Machine-learning estimates, not calculations

ML-predicted r²SCAN+rVV10 gives bct indium(110) grown on tetragonal germanium dioxide (100) (remark: this method failed a lab check: work of separation) a work of separation (WoS) of 0.45 J/m2.